A fitted model's guesses:

| Formula | Space group | Case | Theory | Remark | Result |
|---|---|---|---|---|---|
| La<sub>2</sub>AgZn<sub>6</sub> (100) surface | #225 | - | ML-r²SCAN | - | E<sub>surf</sub> 1.08 J m⁻² |
| YLuO3/LaInO3 on SrZr0.75Sn0.25O3(001) | - | - | an ML model of a dielectric-dependent hybrid + spin-orbit coupling | this method failed a lab check | VBM of YLuO<sub>3</sub> relative to LaInO<sub>3</sub> 0.25 eV |
| Pb<sub>0.5</sub>Ba<sub>0.5</sub>HfO<sub>3</sub>/KSb<sub>0.5</sub>Nb<sub>0.5</sub>O<sub>3</sub> interface, (001) orientation, at the in-plane lattice constant of SrTiO<sub>3</sub> | - | - | an ML model of a dielectric-dependent hybrid + spin-orbit coupling | this method failed a lab check | VBM of Ba<sub>0.5</sub>Pb<sub>0.5</sub>HfO<sub>3</sub> relative to KNb<sub>0.5</sub>Sb<sub>0.5</sub>O<sub>3</sub> 1.20 eV |
| zirconium lanthanum silicon oxide glass (Zr<sub>0.64</sub>La<sub>0.3</sub>Si<sub>0.06</sub>O<sub>1.85</sub>) | - | - | ML-r2SCAN+rVV10 | a learned potential made the glass | dens. 5.58 g/cm^3 |
| Ag<sub>2</sub>F(01-11)/YScO<sub>3</sub>(100) interface | - | - | ML-r2SCAN+rVV10 with HSE06 band edges | this method failed a lab check | E<sub>c</sub> − E<sub>F</sub> at the interface 3.93 eV |
| Sc<sub>10</sub>Ti<sub>5</sub>As<sub>2</sub>S<sub>10</sub> (30-1) surface | #15 | - | ML-r2SCAN+rVV10 | - | workfunction 3.30 eV |
| Cs3CoMg2F9 | P-3m1 | - | ML-HSE06 | - | estimated band gap 5.39 eV |
| a-Sc<sub>0.8</sub>B<sub>0.2</sub>O<sub>1.29</sub>N<sub>0.14</sub> deposited on GaN | - | - | ML-r2SCAN with hybrid band edges | a learned potential made the glass; this method failed a lab check | conduction band discontinuity (Sc<sub>0.8</sub>B<sub>0.2</sub>O<sub>1.29</sub>N<sub>0.14</sub> relative to GaN) 1.98 eV |
| P-4m2 AlInAs2(112) [zincblende (110)] on I-42d CuGaSe2(110) | - | - | ML-r2SCAN+rVV10 with HSE06 band edges | - | VBM of AlInAs<sub>2</sub> relative to CuGaSe<sub>2</sub> 0.14 eV |
| Sr<sub>2</sub>Ca<sub>2</sub>Y<sub>4</sub>Sb<sub>4</sub>PtN<sub>3</sub> | #143 | - | ML-HSE06 | - | estimated band gap 0.00 eV |
| Y<sub>3</sub>ScC<sub>6</sub>N<sub>12</sub> | #221 | N vacancy | ML-r2SCAN with HSE06 band edges | further charges may be stable | (+/0) thermodynamic transition level above the valence band edge 3.72 eV |
| body-centered cubic W(110) on a Cr(111) substrate | - | - | ML-r2SCAN+rVV10 | this method failed a lab check | work of separation 4.82 J m⁻² |
| indium tantalum oxide glass (In<sub>0.68</sub>Ta<sub>0.32</sub>O<sub>1.82</sub>) | - | - | ML-r2SCAN with HSE06's shift | a learned potential made the glass; this method failed a lab check | estimated optical band gap E<sub>g</sub> from the Tauc plot 3.46 eV |
| BaSnTeO<sub>6</sub> | #149 | Sn-on-Ba antisite, defect formation energy minimized over growth conditions | ML-r2SCAN with HSE06 band edges | further charges may be stable | defect formation energy at mid-gap 2.04 eV |
| InAl<sub>3</sub>As<sub>4</sub> | #215 | neutral Al vacancy, Al-rich | ML-r2SCAN+rVV10 | - | E<sub>form</sub> 4.61 eV |
| SrPrTiSeF<sub>7</sub> | #12 | - | ML-r²SCAN | - | ε<sub>∞</sub> 3.23 |
| Cu(111) on a LaScO<sub>3</sub>(100) (orthorhombic perovskite structure) substrate | - | - | ML-r2SCAN+rVV10 | this method failed a lab check | work of separation 1.18 J m⁻² |
| BiMgSiO<sub>4</sub> | #74 | - | ML-HSE06 | - | estimated band gap 0.06 eV |
| In<sub>0.0625</sub>Al<sub>0.9375</sub>As<sub>0.4375</sub>Sb<sub>0.5625</sub>/InP interface, (001) orientation, at the in-plane lattice constant of InP | - | - | ML-HSE06 + spin-orbit coupling | this method failed a lab check | CBM of InP relative to In<sub>0.0625</sub>Al<sub>0.9375</sub>As<sub>0.4375</sub>Sb<sub>0.5625</sub> -0.63 eV |
| Al(001) on a CaCO<sub>3</sub>(10−14) (calcite structure) substrate | - | - | ML-r2SCAN+rVV10 | this method failed a lab check | work of separation 0.48 J m⁻² |
| Te-Ge-Se-Si glass (19 at.% Ge, 14 at.% Se and 8 at.% Si, balance Te) | - | - | ML-r2SCAN+D3 | a learned potential made the glass | estimated band gap excluding tail states 1.08 eV |
| TiSbTe<sub>4</sub> | #12 | - | ML-r2SCAN+rVV10 | - | bulk modulus B<sub>0</sub> 30.2 GPa |
| Li<sub>11</sub>Ca<sub>6</sub>V<sub>2</sub>Os<sub>3</sub>N<sub>18</sub> | #11 | - | ML-HSE06 | - | estimated band gap 0.38 eV |
| NaZn<sub>7</sub>Co<sub>14</sub>Cu<sub>2</sub>W<sub>7</sub> | #164 | - | ML-r²SCAN | - | bulk modulus B<sub>0</sub> 155 GPa |